Surrogate-model predictions

ML-r2SCAN+rVV10 run on Fm-3m CaF2(110) on Pbam Bi2Al4O9(010) finished: work of separation = 0.48 J m-2
ML-r2SCAN+rVV10 run on trigonal PtSe2(0001)/orthorhombic ScAlO3(110) stack (remark: this method failed a lab check: work of separation) finished: work of separation = 0.37 J m-2
ML-r2SCAN+rVV10 run on I4/mmm TiAl3(101) on P-62m Pd2Ge(10-10) finished: work of separation = 3.54 J m-2
ML-r2SCAN+rVV10 run on hexagonal Zr(0001)/tetragonal CoPt(100) stack finished: work of separation = 5.47 J m-2
ML-r2SCAN+rVV10 run on P63/mmc Ru(0001) on Pm-3m PdCu3(110) finished: work of separation = 3.71 J m-2
ML-r2SCAN+rVV10 run on In(101)/4H-type SiC(10−10) interface (remark: this method failed its lab check) finished: work of separation = 2.12 J m-2
ML-r2SCAN+rVV10 run on α-Pt2Si(101)/B2 TiRe(110) stack finished: work of separation = 4.08 J m-2
ML-r2SCAN+rVV10 run on trigonal CaI2(0001)/cubic C(111) stack finished: work of separation = 0.5 J m-2